C₃Li₂₀I₂N₂O₅Pt [P-1]; ML-r2SCAN+rVV10; CBM effective mass 1.2 m_e
a-W₀.₆₃H₀.₁₄Si₀.₁₄C₀.₀₉ (mass density 2.343 g cm⁻³); ML-DFT (r2SCAN) (remark: a learned potential made the glass); ε(0) 17